Machine-learning estimates, not calculations

At the ML-r2SCAN+rVV10 level, the cubic antiperovskite potassium auride oxide (110)/orthorhombic tetraindium tritelluride (010) interface shows a work of separation of 0.67 J/m².

At the ML-r2SCAN+rVV10 level, Pm-3n Cr3Si(100) on Fm-3m CoSi2(111) shows a work of separation of 4.06 J/m².

At the ML-r2SCAN+rVV10 level, the cubic lead selenide (111)/B1 sodium iodide (100) interface shows a work of separation of 0.22 J/m².

At the ML-r2SCAN+rVV10 level, I41/amd HfSiO4(110) on C2/c LaNbO4(010) shows a work of separation of 1.15 J/m².

According to ML-r2SCAN+rVV10, P6222 NbGe2(0001) on R-3m RbNdS2(0001) (remark: this method failed a lab check: work of separation) has a work of separation of 0.3 J/m².

At the ML-r2SCAN+rVV10 level, Pm-3m YbHg(111) on P63/mmc Ti2AlC(0001) shows a work of separation of 2.76 J/m².

At the ML-r2SCAN+rVV10 level, the cubic Co2MnGa(110)/hexagonal LaCu2(10-11) interface shows a work of separation of 2.87 J/m².

At the ML-r2SCAN+rVV10 level, the orthorhombic zinc monoantimonide (010)/trigonal CaMg2As2(10-11) interface shows a work of separation of 0.6 J/m².